- scandium in cobalt at 900 K: ML-r2SCAN free energy of solute segregation to grain boundaries -0.8 eV
- Ge in hcp Co at 750 K: ML-r2SCAN free energy of solute segregation to grain boundaries -0.3 eV
- barium in cobalt at 400 K: ML-r2SCAN free energy of solute segregation to grain boundaries -2.2 eV
- yttrium in silver at 550 K: ML-r2SCAN free energy of solute segregation to grain boundaries -0.4 eV
- bismuth in copper at 850 K: ML-r2SCAN free energy of solute segregation to grain boundaries -1.0 eV
- tellurium in platinum at 850 K: ML-r2SCAN free energy of solute segregation to grain boundaries -0.7 eV
- hydrogen in molybdenum at 500 K: ML-r2SCAN free energy of solute segregation to grain boundaries -0.9 eV
- platinum in tungsten at 850 K: ML-r2SCAN free energy of solute segregation to grain boundaries -1.7 eV